compound, theory, specific interfacial energy [J/m^2]
Ti3Cu4 on AlAs(110), ML-r²SCAN, 0.4
WRh3 on AlGaAs2(001), ML-r²SCAN, 0.7
film of ZrGa2 on ZnSe(110), ML-r²SCAN, 0.5
film of HfW2 on BP(110), ML-r²SCAN, 1.1
film of C49-TiSi2 on β-Ga2O3(100), ML-r²SCAN, -1.6
film of Pd2Ge on 4H-SiC(000-1), ML-r²SCAN, 1.5
film of ZrGa2 on 4H-SiC(0001), ML-r²SCAN, 1.9
"TaV2 on Si(110), with segregated Te", ML-r²SCAN, 0.2
ScRh on 6H-SiC(000-1), ML-r²SCAN, 1.7
film of IrGa on 4H-SiC(000-1), ML-r²SCAN, 1.0
film of Zr2Pd on InP(001), ML-r²SCAN, -0.9
ScPt on AlGaAs2(001), ML-r²SCAN, 0.4
film of LaSe on SiGe(110), ML-r²SCAN, 0.8
film of NbPt2 on diamond(111), ML-r²SCAN, 3.9
film of ZrNi2Si2 on diamond(001), ML-r²SCAN, 3.9
ScB2 on BP(110), ML-r²SCAN, 1.9